| Formula | Space group | System | Method | Result |
|---|---|---|---|---|
| RbBaTiTaO6 | Cmcm | - | ML-HSE06 | estimated least direct gap 3.4 eV |
| Be4CrO7 | F-43m | at 300 K | ML-r²SCAN | lattice thermal conductivity in 100 nm grains 16 W/(m K) |
| Sr3Y4MnAg4Pd | Pmmn | - | ML-r²SCAN | resistivity times mean free path along best axis 19 ×10⁻¹⁶ Ω m² |
| Zr3Cu2Zn4 | C2/m | - | ML-r²SCAN | transverse sound speed 2.8 km/s |
| BaAgGa6 | P4/mmm | - | ML-r²SCAN | elastic constant (C33) 106 GPa |
| strontium orthotellurate | P21/c | - | ML-r²SCAN+SOC | conduction spin splitting coefficient α 0.000 eV Å |
| Amm2 BaTiO3(100) on Fm-3m ZrO2(111) | - | - | ML-r²SCAN+rVV10 with HSE06 band edges | conduction offset (film less substrate) -1.2 eV |
| LaCu2SnGe | P4/nmm | - | ML-r²SCAN | elastic constant (C12) 49 GPa |